Estimated by a model fitted to DFT

Rh (100) grown on Ti₂GaN (0001) / ML-predicted r²SCAN+rVV10 / ideal work of separation (W_sep) 6.69 J m⁻²
Pd (110) grown on rhombohedral LaAlO₃ (101̄4) / ML-predicted r²SCAN+rVV10 (remark: this method failed a lab check: work of separation) / ideal work of separation (W_sep) 1.64 J m⁻²